Estimated by a model fitted to DFT

formula & method & W_sep [J/m2] \\
\hline
rhombohedral Bi (0001)/cubic ScB12 (111) stack & estimated r2SCAN+rVV10 & 1.18 \\